Throughout this document, values are a machine-learned model's estimates of what the named functional would produce, not calculations or measurements. Some random noise has been added.

Checked the surrogate HSE06 pairing energy (isolated neutral defects minus neutral pair, positive if bound) for SiGe, ordered as zinc blende (the real alloy is random) with In at a site normally held by Ge sitting right next to Au at an interstitial site and got 1.1 eV.
With surrogate HSE06, the association energy (energy released on pairing, with all species neutral) for the first-neighbour pair formed by one F atom in an interstitial position and the Cl_O substitutional defect in rutile TiO2 is 2.2 eV.
The predicted dopant segregation energy (positive if the dopant prefers the semiconductor interior to every interface site) for HfSi2 on SiGe(001) with an interstitial W atom at the interface (remark: an idealized interface), using surrogate r2SCAN, is about -2.98 eV.
Our surrogate r2SCAN estimate of the best-site segregation energy (interface minus semiconductor interior) for an extra vanadium atom between lattice sites at an interface site in the ZrC (rock salt)/Si(110) stack (remark: an idealized interface) is about -2.1 eV.
Estimated pairing energy (isolated neutral defects minus neutral pair, positive if bound) for Hf occupying one Ge site and P occupying one Si site on neighbouring sites in SiGe (F-43m) (surrogate HSE06): 1.4 eV.
Property: energy of segregation (dopant at the optimal interface site minus dopant in the semiconductor); system: P on the Ge sublattice located at the Ge(110)/Na boundary (remark: an idealized interface); surrogate r2SCAN value: -1.73 eV.
The surrogate r2SCAN prediction for the solute segregation energy (energy with the dopant at its preferred interface site less that with it in the semiconductor) of a single Na interstitial at the buried interface of Pd5B2 (relaxed from COD 1525620)-covered Ge(001) (remark: an idealized interface) is about -1.7 eV.
[surrogate r2SCAN+rVV10] The work of separation after relaxation for Sn(100) on V-ended V2AlC(0001) (211 MAX structure) with 5.2 N atoms per square nanometre trapped beneath the film (remark: this method has passed no lab check, and failed one on pairs that react) is 1.81 J/m².
